Machine-learning estimates, not calculations

At the ML-r²SCAN+rVV10 level, a cubic Mo3Si(110)/monoclinic TaS3(10-1) junction shows a work per unit area to separate the interface into two free surfaces of 2.5 J/m2. According to ML-r²SCAN+rVV10, a tetragonal Sr4P2O(001)/orthorhombic ZnSiN2(100) junction has a work per unit area to separate the interface into two free surfaces of 2 J/m2. At the ML-r²SCAN+rVV10 level, a cubic Ag2MoO4(111)/t-ZrO2(101) junction shows a work per unit area to separate the interface into two free surfaces of 1.2 J/m2. At the ML-r²SCAN+rVV10 level, a face-centered cubic Rh(111)/orthorhombic BaZnOS(010) junction (remark: this method failed a lab check: work of separation) shows a work per unit area to separate the interface into two free surfaces of 1.6 J/m2. According to ML-r²SCAN+rVV10, a trigonal Nd2O2Se(0001)/trigonal CaMg2Bi2(0001) junction has a work per unit area to separate the interface into two free surfaces of 0.9 J/m2. According to ML-r²SCAN+rVV10, a cubic ZrRu(100)/cubic YbHg(100) junction has a work per unit area to separate the interface into two free surfaces of 3.1 J/m2. At the ML-r²SCAN+rVV10 level, Ir(111) on top of Mo-terminated SrMoO3(001) (remark: this method has passed no lab check, and failed one on pairs that react) shows a reversible work per unit area to separate the interface into two free surfaces of 2.8 J/m2. At the ML-r²SCAN+rVV10 level, Pnnm Pd2B(010) on Pm-3m CoAl(110) shows a work per unit area to separate the interface into two free surfaces of 3.3 J/m2. According to ML-r²SCAN+rVV10, an orthorhombic KAuO2(001)/monoclinic As2Te3(001) junction has a work per unit area to separate the interface into two free surfaces of 0.2 J/m2. At the ML-r²SCAN+rVV10 level, a palmierite-type Ba3P2O8(0001)/monoclinic Nb2O5(100) junction shows a work per unit area to separate the interface into two free surfaces of 0.4 J/m2. According to ML-r²SCAN+rVV10, Re(0001) on top of Ni2Si(101) (remark: this method has passed no lab check, and failed one on pairs that react) has a reversible work per unit area to separate the interface into two free surfaces of 4.6 J/m2. At the ML-r²SCAN+rVV10 level, a body-centered tetragonal Pa(110)/CuAu-I-type MnPt(110) junction shows a work per unit area to separate the interface into two free surfaces of 4.2 J/m2. According to ML-r²SCAN+rVV10, P4mm BaTiO3(110) on Cc Ga2Se3(010) has a work per unit area to separate the interface into two free surfaces of 1.1 J/m2. At the ML-r²SCAN+rVV10 level, an orthorhombic PtGe(001)/cubic LuRh2(100) junction shows a work per unit area to separate the interface into two free surfaces of 3.2 J/m2. At the ML-r²SCAN+rVV10 level, Pnma Ru2Si(010) on Ibam Ba2ZnBi2(010) (remark: this method failed a lab check: work of separation) shows a work per unit area to separate the interface into two free surfaces of 1.5 J/m2. At the ML-r²SCAN+rVV10 level, a tetragonal AgIn5Se8(001)/tetragonal LaOCl(001) junction shows a work per unit area to separate the interface into two free surfaces of 0.4 J/m2.